# Output of a DFT surrogate for known or invented materials (not calculations)

compound; theory; remark; result
In0.25Ga0.75As0.4375P0.5625/AlAs0.875P0.125 on ZnSe(001); ML-HSE06 + spin-orbit coupling; this method failed a lab check; conduction band lineup (AlAs0.875P0.125 measured from In0.25Ga0.75As0.4375P0.5625) -0.03 eV
interface of Zn0.5Cd0.5Se with In0.5Ga0.5As0.8125P0.1875, strained to InP (001); ML-HSE06 + spin-orbit coupling; this method failed a lab check; conduction band lineup (In0.5Ga0.5As0.8125P0.1875 measured from Zn0.5Cd0.5Se) -0.15 eV
interface of CdTe with MgS0.0625Te0.9375, strained to InAs0.1875Sb0.8125 (110); ML-HSE06 + spin-orbit coupling; this method failed a lab check; conduction band lineup (MgS0.0625Te0.9375 measured from CdTe) 0.83 eV
MgSe0.75Te0.25/GaAs on Ge(001); ML-HSE06 + spin-orbit coupling; this method failed a lab check; conduction band lineup (GaAs measured from MgSe0.75Te0.25) -0.41 eV
interface of AlAs0.0625Sb0.9375 with Cd0.9375Mg0.0625S0.75Te0.25, strained to GaSb (001); ML-HSE06 + spin-orbit coupling; this method failed a lab check; conduction band lineup (Cd0.9375Mg0.0625S0.75Te0.25 measured from AlAs0.0625Sb0.9375) -1.09 eV
interface of Si0.09375Ge0.90625 with MgS0.875Se0.125, strained to MgS (110); ML-HSE06 + spin-orbit coupling; this method failed a lab check; conduction band lineup (MgS0.875Se0.125 measured from Si0.09375Ge0.90625) 0.49 eV
In0.125Al0.4375Ga0.4375N/Mg0.375Zn0.625O on AlN(0001); ML-HSE06 + spin-orbit coupling; this method failed a lab check; conduction band lineup (Mg0.375Zn0.625O measured from In0.125Al0.4375Ga0.4375N) 0.05 eV
interface of Si0.6875Ge0.3125 with Si0.3125Ge0.6875, strained to Si (110); ML-HSE06 + spin-orbit coupling; this method failed a lab check; conduction band lineup (Si0.3125Ge0.6875 measured from Si0.6875Ge0.3125) 0.06 eV
Al0.6875In0.3125N/Al0.1875Ga0.8125N on GaN(0001); ML-HSE06 + spin-orbit coupling; this method failed a lab check; conduction band lineup (Al0.1875Ga0.8125N measured from Al0.6875In0.3125N) 0.38 eV
interface of In0.625Al0.375P with In0.3125Ga0.6875As, strained to GaAs (001); ML-HSE06 + spin-orbit coupling; this method failed a lab check; conduction band lineup (In0.3125Ga0.6875As measured from In0.625Al0.375P) -0.59 eV
Zn0.1875Mg0.8125Se/AlAs0.4375Sb0.5625 on InAs(001); ML-HSE06 + spin-orbit coupling; this method failed a lab check; conduction band lineup (AlAs0.4375Sb0.5625 measured from Zn0.1875Mg0.8125Se) 0.14 eV
interface of In0.1875Ga0.8125As with Hg0.0625Mg0.9375S0.9375Te0.0625, strained to GaAs (001); ML-HSE06 + spin-orbit coupling; this method failed a lab check; conduction band lineup (Hg0.0625Mg0.9375S0.9375Te0.0625 measured from In0.1875Ga0.8125As) 0.42 eV
interface of Al0.25Ga0.75As0.375P0.625 with InP, strained to GaAs (001); ML-HSE06 + spin-orbit coupling; this method failed a lab check; conduction band lineup (InP measured from Al0.25Ga0.75As0.375P0.625) -0.33 eV
interface of Cd0.3125Mg0.6875S with Hg0.1875Zn0.8125S0.75Te0.25, strained to Al0.6875Ga0.3125As (001); ML-HSE06 + spin-orbit coupling; this method failed a lab check; conduction band lineup (Hg0.1875Zn0.8125S0.75Te0.25 measured from Cd0.3125Mg0.6875S) -0.43 eV
interface of AlAs0.5625P0.4375 with InAs0.0625P0.9375, strained to Al0.0625Ga0.9375As (001); ML-HSE06 + spin-orbit coupling; this method failed a lab check; conduction band lineup (InAs0.0625P0.9375 measured from AlAs0.5625P0.4375) -0.13 eV
interface of ZnTe with AlAs0.6875Sb0.3125, strained to InAs (001); ML-HSE06 + spin-orbit coupling; this method failed a lab check; conduction band lineup (AlAs0.6875Sb0.3125 measured from ZnTe) -0.55 eV